Estimated by a model fitted to DFT

crystal; space group; case; functional; remark; result
4H-SiC; P63mc; Ge on Si's site next to interstitial H; ML-estimated HSE06 hybrid DFT; shallow levels aren't counted; ε(-/+) − E_v 1.85 eV
tetragonal strontium titanium trioxide; -; interstitial Re diffusion, doubly positive; ML-predicted r2SCAN meta-GGA; -; migration barrier 2.25 eV
fluorite calcium difluoride; -; defect pair of a Ti substitutional on Ca and a Li interstitial defect (Ti_Ca–Li_i); estimated HSE06 hybrid DFT; -; E_b (energy cost of separating the pair) for Fermi energy at mid-gap -0.14 eV
α-Al2O3; R-3c; Fe on Al's site next to Y on Al's site; ML-estimated HSE06 hybrid DFT; shallow levels aren't counted; ε(-/0) − E_v 4.2 eV
c-boron nitride; -; defect pair of an Y substitutional on B and a Cr interstitial defect (Y_B–Cr_i); ML-predicted HSE06 hybrid DFT; -; E_b (energy cost of separating the pair) for Y_B^× + Cr_i^• ⇌ (Y_B-Cr_i)^• 0.71 eV
c-diindium trioxide; -; defect pair of an As substitutional on O and a Re substitutional on In (As_O–Re_In); ML-HSE06 hybrid DFT; -; E_b (energy cost of separating the pair) for Fermi energy at the conduction band edge 1.41 eV
monoclinic ZrO2; P21/c; I on O's site next to interstitial F; ML-HSE06 hybrid DFT; shallow levels aren't counted; ε(0/2+) − E_v 1.38 eV
β-Si3N4; P63/m; Li on Si's site next to Zr on Si's site; ML-estimated HSE06 hybrid DFT; shallow levels aren't counted; ε(-/0) − E_v 0.82 eV
cubic yttrium sesquioxide; Ia-3; defect pair of a La substitutional on Y and a Nb substitutional on Y (La_Y–Nb_Y); surrogate HSE06 hybrid DFT; shallow levels aren't counted; ε(0/+) − E_v 4.13 eV
zinc-blende gallium monoarsenide; F-43m; defect pair of a Li substitutional on Ga and a N substitutional on As (Li_Ga–N_As); estimated HSE06 hybrid DFT; -; E_b (energy cost of separating the pair) for Fermi energy at the conduction band edge 0.67 eV
wurtzite gallium mononitride; -; defect pair of an Ag substitutional on Ga and a Sn substitutional on Ga (Ag_Ga–Sn_Ga); ML-predicted HSE06 hybrid DFT; -; E_b (energy cost of separating the pair) for Ag_Ga′ + Sn_Ga^• ⇌ (Ag_Ga-Sn_Ga)^× 0.54 eV
magnesium monoxide (MgO); Fm-3m; defect pair of a Cr interstitial defect and a H interstitial defect (Cr_i–H_i); ML-predicted HSE06 hybrid DFT; -; E_b (energy cost of separating the pair) for Cr_i^• + H_i′ ⇌ (Cr_i-H_i)^× 1.4 eV
2H-tungsten(IV) selenide; -; defect pair of a Sr substitutional on W and a Li interstitial defect (Sr_W–Li_i); surrogate HSE06 hybrid DFT; -; E_b (energy cost of separating the pair) for Sr_W′′′ + Li_i^• ⇌ (Sr_W-Li_i)′′ 1.29 eV
zinc-blende GeSi; F-43m; defect pair of a Pd substitutional on Si and a Sc substitutional on Si (Pd_Si–Sc_Si), alloy in an ordered configuration; ML-estimated HSE06 hybrid DFT; -; E_b (energy cost of separating the pair) for Pd_Si^• + Sc_Si′ ⇌ (Pd_Si-Sc_Si)^× 0.3 eV
rutile titanium(IV) oxide; -; defect pair of a Mn substitutional on Ti and a Sr substitutional on Ti (Mn_Ti–Sr_Ti); surrogate HSE06 hybrid DFT; -; E_b (energy cost of separating the pair) for Mn_Ti′ + Sr_Ti′′ ⇌ (Mn_Ti-Sr_Ti)′′′ -0.09 eV
c-elemental silicon; -; defect pair of a Be interstitial defect and a Be interstitial defect (Be_i–Be_i); estimated HSE06 hybrid DFT; -; E_b (energy cost of separating the pair) for Be_i^× + Be_i^× ⇌ (Be_i-Be_i)^× 1.06 eV